Estimates for ideal, clean interfaces

| formula | method | remark | result |
|---|---|---|---|
| hexagonal Zn(10-10)/tetragonal Nb4N5(100) stack | ML-r2SCAN+rVV10 | - | work of separation per unit area 1.57 J/m^2 |
| cubic ScS(100)/cubic BaZrO3(100) stack | ML-r2SCAN+rVV10 | this method failed a lab check: work of separation | work of separation per unit area 0.87 J/m^2 |
| cubic V3Ge(100)/NaCl-type TbAs(100) stack | ML-r2SCAN+rVV10 | - | work of separation per unit area 2.17 J/m^2 |
| tetragonal HgCdTe2(001) [zincblende (100)]/chalcopyrite MgGeP2(110) stack | ML-r2SCAN+rVV10 | - | work of separation per unit area 0.38 J/m^2 |
| P3121 BaZnO2(10-10) on P212121 BaGeO3(001) | ML-r2SCAN+rVV10 | - | work of separation per unit area 1.13 J/m^2 |
| hexagonal V2AlC(10-10)/MAX-phase V2GaC(10-10) stack | ML-r2SCAN+rVV10 | - | work of separation per unit area 5.01 J/m^2 |
| Sn(100)/TiB(210) stack | ML-r2SCAN+rVV10 | this method has passed no lab check, and failed one on pairs that react | interface separation energy 2.4 J/m^2 |
| CsCl-type TiRe(100)/hexagonal YB2(11-20) stack | ML-r2SCAN+rVV10 | - | work of separation per unit area 4.55 J/m^2 |
| I-42d AgInS2(110) on I-42d AgGaSe2(110) | ML-r2SCAN+rVV10 | - | work of separation per unit area 1 J/m^2 |
| F-43m ThNiSn(110) on C2/c SrAl4O7(001) | ML-r2SCAN+rVV10 | - | work of separation per unit area 1.86 J/m^2 |
| P63/mmc Cd(10-11) on I41/amd Sn(110) | ML-r2SCAN+rVV10 | - | work of separation per unit area 1.23 J/m^2 |
| monoclinic Pt6Si5(001)/cubic LaPb3(111) stack | ML-r2SCAN+rVV10 | - | work of separation per unit area 2.3 J/m^2 |
| body-centered cubic Ta(110)/rhombohedral KBrO3(11-20) stack | ML-r2SCAN+rVV10 | this method failed a lab check: work of separation | work of separation per unit area 6.82 J/m^2 |
| cubic LaRu2(110)/cubic YIr2(110) stack | ML-r2SCAN+rVV10 | - | work of separation per unit area 4.41 J/m^2 |
| orthorhombic Ca2Si(100)/rhombohedral SrCN2(11-20) stack | ML-r2SCAN+rVV10 | - | work of separation per unit area 0.81 J/m^2 |
| trigonal CaCd2P2(0001)/trigonal Ho2O2Se(0001) stack | ML-r2SCAN+rVV10 | - | work of separation per unit area 0.61 J/m^2 |
| P63/mmc Nb2GaC(0001) on P63/mcm Zr5Al3C(0001) | ML-r2SCAN+rVV10 | - | work of separation per unit area 4.25 J/m^2 |
| sillenite-type Bi12SiO20(110)/orthorhombic ScAlN2(110) [wurtzite (10-10)] stack | ML-r2SCAN+rVV10 | - | work of separation per unit area 2.23 J/m^2 |
| P63/mmc Ru2B3(10-10) on I-42d CuInSe2(101) | ML-r2SCAN+rVV10 | this method failed a lab check: work of separation | work of separation per unit area 1.66 J/m^2 |
| face-centered cubic Al(110)/cubic SrZrO3(100) stack | ML-r2SCAN+rVV10 | this method failed a lab check: work of separation | work of separation per unit area 1.76 J/m^2 |
| CdI2-type PdTe2(0001)/hexagonal Ta2AlC(0001) stack | ML-r2SCAN+rVV10 | - | work of separation per unit area 2.78 J/m^2 |
| Pnma SrNbO3(100) on I4mm Pb2ZrTiO6(100) [perovskite (110)] | ML-r2SCAN+rVV10 | this method failed a lab check: work of separation | work of separation per unit area 2.06 J/m^2 |
| orthorhombic Cr3C2(001)/tetragonal Y2BiO2(001) stack | ML-r2SCAN+rVV10 | - | work of separation per unit area 2.74 J/m^2 |
| tetragonal HfH2(101)/tetragonal ZnGeP2(100) stack | ML-r2SCAN+rVV10 | this method failed a lab check: work of separation | work of separation per unit area 1.73 J/m^2 |
| full-Heusler Co2FeGa(111)/β-BaO2H2(001) stack | ML-r2SCAN+rVV10 | this method failed a lab check: work of separation | work of separation per unit area 1.25 J/m^2 |
| 1:2 ordered perovskite Ba3MgNb2O9(11-20)/inverse perovskite K3AuO(110) stack | ML-r2SCAN+rVV10 | - | work of separation per unit area 0.85 J/m^2 |
| rhombohedral ScCl3(0001)/rhombohedral Bi2Se3(0001) stack | ML-r2SCAN+rVV10 | - | work of separation per unit area 0.16 J/m^2 |
| orthorhombic Pd3S(001)/trigonal CaZn2P2(0001) stack | ML-r2SCAN+rVV10 | this method failed a lab check: work of separation | work of separation per unit area 1.96 J/m^2 |
| Pm-3m LaMg(100) on P42/ncm AuI(001) | ML-r2SCAN+rVV10 | this method failed a lab check: work of separation | work of separation per unit area 2.35 J/m^2 |
| Pm-3m TbHg(100) on Fm-3m NaH(100) | ML-r2SCAN+rVV10 | this method failed a lab check: work of separation | work of separation per unit area 0.84 J/m^2 |
| anti-ThCr2Si2-type Gd2BiO2(101)/hexagonal Co(10-10) stack | ML-r2SCAN+rVV10 | - | work of separation per unit area 2.09 J/m^2 |
| cubic Ba3SnO(110)/CsCl-type TiTc(100) stack | ML-r2SCAN+rVV10 | - | work of separation per unit area 1.75 J/m^2 |